Estimated by a model fitted to DFT

surrogate r²SCAN+rVV10 gives P6_3mc Ru7B3 (10-10)/Im-3m W (111) a work of separation of 6.04 J/m². surrogate r²SCAN+rVV10 predicts that Pmmn CuTe(001) on Fm-3m GeTe(110) (remark: this method failed a lab check: work of separation) has a work of separation of 0.32 J/m². surrogate r²SCAN+rVV10 predicts that P4/mmm CuAu(101) on F-43m CuI(100) (remark: this method failed a lab check: work of separation) has a work of separation of 0.82 J/m². surrogate r²SCAN+rVV10 predicts that F-43m AlP (100)/I-4 ZnAl2Se4 (100) has a work of separation of 1.72 J/m². surrogate r²SCAN+rVV10 predicts that AgMg(110) on Ta2O5(110) (B-type pentoxide structure) (remark: this method failed a lab check: a work of adhesion's change between two substrates) has a work of separation of 1.32 J/m². surrogate r²SCAN+rVV10 predicts that P3121 BaZnO2(10-10) on I-42d CdSnAs2(101) has a work of separation of 0.8 J/m². surrogate r²SCAN+rVV10 gives P6_3/mmc PtSn (10-10)/I4/mmm ZrH2 (101) a work of separation of 1.44 J/m². surrogate r²SCAN+rVV10 predicts that P-3m1 PdTe2 (0001)/Im-3m Mo (110) has a work of separation of 2.61 J/m². surrogate r²SCAN+rVV10 gives I-43d Cu15Si4(110) on Pm-3m SrTl(110) a work of separation of 2 J/m². surrogate r²SCAN+rVV10 predicts that P6/mmm YCo5 (11-21)/Pm-3m LaMg (100) has a work of separation of 2.87 J/m². surrogate r²SCAN+rVV10 predicts that the interface between La (001) and MgO (001) (rock salt type) (remark: this method failed a lab check: a work of adhesion's change between two substrates) has a work of separation of 0.47 J/m². surrogate r²SCAN+rVV10 predicts that Pm-3m ScPt3 (111)/R-3m PtCoO2 (0001) has a work of separation of 5.44 J/m². surrogate r²SCAN+rVV10 gives Pm-3m NbIr3 (110)/Fdd2 Y3Ge5 (011) a work of separation of 3.99 J/m². surrogate r²SCAN+rVV10 gives Cmcm NiB(010) on Pm-3m YMg(100) a work of separation of 2.95 J/m². surrogate r²SCAN+rVV10 predicts that P6_3/mmc MnAs (10-10)/C2/c Cu6Sn5 (001) has a work of separation of 1.71 J/m². surrogate r²SCAN+rVV10 predicts that Im-3m W(100) on R-3m RbHoSe2(10-14) (remark: this method failed a lab check: work of separation) has a work of separation of 1.44 J/m².